Rough figures, taken from calculations and perturbed at random

| formula | space group | case | method | remark | result |
|---|---|---|---|---|---|
| In0.5Ga0.5As, with In and Ga in alternate (001) planes (the real alloy is mostly random) | - | zinc in place of one gallium atom next to the gallium vacancy | approximate HSE06 | Zn_Ga–v_Ga(-1) can rearrange into a lower defect; Zn_Ga–v_Ga can rearrange into a lower defect; v_Ga can rearrange into a lower defect | binding energy associated with Zn_Ga(-1) + v_Ga(-1) + h⁺ → Zn_Ga–v_Ga(-1) -0.31 eV |
| CaF2 | - | Br interstitial carrying total charge -1, fluorite-type | approximate r2SCAN | - | rate-limiting migration barrier (within the (1 1 1) plane) 0.16 eV |
| SiC | P63mc | Ge on Si moving with a neighbouring V_Si with charge 0, 4H, unpaired electrons: 2 | approximate r2SCAN | - | activation energy for migration (at least along [2 1 0]) 4.95 eV |
| GaN | P63mc | titanium migration by the interstitial mechanism, wurtzite, charge +2, unpaired electrons: 2 | approximate r2SCAN | If the spin changes on the way, to 0 unpaired electrons, the barrier in r2SCAN could be as low as 1.26 eV; If the spin changes on the way, to 0 unpaired electrons, the barrier in HSE06 could be as low as 1.52 eV | activation energy for migration (within the (0 0 1) plane) 2.42 eV |
| crystalline InGaZnO4, with Ga and Zn ordered in rows | - | Si at a site normally held by Ga adjacent to substitutional Si on the Ga site | approximate HSE06 | - | binding energy, neutral complex from neutral partners 0.28 eV |
| Si | Fd-3m | As_Si with a neighbouring V_Si, q = 0, diamond-cubic, unpaired electrons: 1 | approximate r2SCAN | - | rate-limiting migration barrier (in all three dimensions) 0.63 eV |
| wurtzite ZnO | - | nearest-neighbor pair of Ga at a Zn site and Ga at a Zn site | approximate HSE06 | - | neutral complex dissociation energy -1.01 eV |
| CdTe | F-43m | O interstitial with charge 0, zinc-blende | approximate r2SCAN | - | diffusion barrier (in all three dimensions) 0.99 eV |
| zinc-blende InP | - | C on P's site next to a vacancy of P | approximate HSE06 | - | binding energy (positive if they attract) (C_P(-1) + v_P(+1) → C_P–v_P(0)) 0.39 eV |
| low quartz (SiO2) | - | C_O-F_i complex | approximate HSE06 | C_O–F_i can rearrange into a lower defect; F_i can rearrange into a lower defect | binding energy (positive if they attract) (between neutral defects) 4.53 eV |
| wurtzite AlN | - | Ga on Al's site next to Hf on Al's site | approximate HSE06 | - | transition level above valence band (+1/0) 4.7 eV |
| bixbyite In2O3 | Ia-3 | one Hf atom in place of a host In atom paired with a vacancy on the O sublattice at nearest-neighbour distance | approximate HSE06 | - | binding energy for all-neutral constituents -1.03 eV |
| germanium | - | complex of nitrogen in place of one germanium atom and substitutional tin on the germanium sublattice | approximate HSE06 | - | binding energy at E_F = the conduction band's bottom 0.16 eV |
| wurtzite BeO | - | Li_Be-Li_Be pair | approximate HSE06 | - | equilibrium binding energy at mid-gap -0.95 eV |
| rutile GeO2 | P42/mnm | complex of F substituting for O and a Sb atom occupying a Ge site | approximate HSE06 | - | binding energy associated with F_O(+1) + Sb_Ge(+1) → F_O–Sb_Ge(+2) -0.74 eV |
| WSe2 | - | interstitial Na in the +1 charge state, bulk 2H | approximate HSE06 | r2SCAN's barrier changed by -0.11 eV from the smaller supercell to the larger, so it may not be converged in the cell's size | kinetic barrier to long-range diffusion (within the (0 0 1) plane) 1.22 eV |
| AlAs | F-43m | Ge migration by the interstitial mechanism, zinc-blende, charge +2 | approximate r2SCAN | - | migration barrier (in all three dimensions) 1.7 eV |
| monoclinic HfO2 | - | Si_Hf-Li_i complex | approximate HSE06 | - | binding energy with pair and constituents neutral 2.25 eV |
| zinc-blende GaP | - | H at an interstitial site paired with the Zn_Ga substitutional defect at nearest-neighbour distance | approximate HSE06 | - | binding energy (positive if they attract) (Fermi level at mid-gap) 0.72 eV |
| monoclinic ZrO2 | - | Sc on Zr's site next to Sc on Zr's site | approximate HSE06 | - | binding energy (positive if they attract) (Sc_Zr(0) + Sc_Zr(0) → Sc_Zr–Sc_Zr(0)) 1.61 eV |
| A-type La2O3 | - | N in place of one O atom | approximate HSE06 | - | (0/-1) level measured from the valence band maximum 2.75 eV |
| bixbyite Y2O3 | - | N on O's site next to a vacancy of O | approximate HSE06 | - | location of ε(+2/+1) above the valence band edge 1.55 eV |
| zinc-blende GaAs | - | interstitial H as a nearest neighbour of a vacancy left by a missing As atom | approximate HSE06 | v_As–H_i can rearrange into a lower defect; v_As can rearrange into a lower defect | binding energy evaluated at mid-gap 1.9 eV |
| HfZrO4 | Pc | 1NN complex of Ta occupying one Hf site with N on the O sublattice, an ordered alloy | approximate HSE06 | some electrons of N_O–Ta_Hf(-5) may be the host's own; N_O–Ta_Hf(-5) may not be converged; some electrons of Ta_Hf(-4) may be the host's own | pair binding energy at total charge -5 -0.44 eV |